# Output of a DFT surrogate for possibly hypothetical materials (not calculations)

[ML-DD-RSH-CAM] Ca3TeO6 (space group P21/c), I on Te's site (remark: further charges may be stable): transition level below conduction band (+1/0) = 3.67 eV
[ML-DFT-r2SCAN] cubic PdGaTe (space group F-43m): plasmonic quality −ε1/ε2 at 633 nm = 0.02
[ML-DFT-r2SCAN] orthorhombic Zr6Ir4Ba (space group C222): formation energy with spin-orbit coupling = -0.73 eV/atom
[ML-DFT-HSE06] Cs2AgCrF6 (space group Fm-3m): refractive index = 1.594